Calculated results with some random noise added

approximate HSE predicts that the Ca_Hf-La_Hf associate in m-hafnium oxide (remark: the host may rearrange around Ca_Hf–La_Hf(0); the host may rearrange around Ca_Hf(0)) has a binding energy (positive if they attract) (between neutral defects) of 0.9 eV.
approximate HSE gives Zn on Si's site next to interstitial Na in diamond cubic Si (space group Fd-3m) a binding energy (positive if they attract) (Fermi level at the valence band's top) of 0.26 eV.
approximate HSE predicts that the Va_Al-Va_O associate in sapphire (alumina) (remark: the host may rearrange around v_Al–v_O(-3); v_Al can rearrange into a lower defect) has a binding energy (positive if they attract) (v_Al(-3) + v_O(0) → v_Al–v_O(-3)) of -0.17 eV.
approximate HSE gives the P_Si-C_i associate in 4H-silicon carbide a transition level above valence band (+2/+1) of 0.61 eV.
approximate HSE gives the Y_Al-Va_N associate in wurtzite aluminum nitride a transition level above valence band (0/-1) of 4.47 eV.
approximate HSE predicts that the Si_Zr-Si_Zr associate in monoclinic zirconia (space group #14) has a transition level above valence band (+1/0) of 1.6 eV.
approximate HSE gives the Sc_Ga-Be_i associate in wurtzite gallium nitride a binding energy (positive if they attract) (Fermi level at the valence band's top) of 0.46 eV.
approximate HSE gives silicon diffusing interstitially in wurtzite beryllium oxide (q = 0) (remark: The test that the top is a first-order saddle didn't settle) a migration barrier (within the (0 0 1) plane) of 0.61 eV.
approximate HSE predicts that the P_Ge-Va_Ge associate in diamond-cubic germanium has a binding energy (positive if they attract) (between neutral defects) of 1.31 eV.
approximate HSE predicts that N on O's site next to N on O's site in HfZrO4 (space group Pc) (an ordered alloy) has a binding energy (positive if they attract) (N_O(-1) + N_O(-1) → N_O–N_O(-2)) of -0.48 eV.
approximate HSE predicts that the S_O-Ga_i associate in β-gallium oxide (remark: S_O–Ga_i(+7) may not be converged; S_O–Ga_i(+5) may not be converged) has a transition level below conduction band (+7/+5) of 3.94 eV.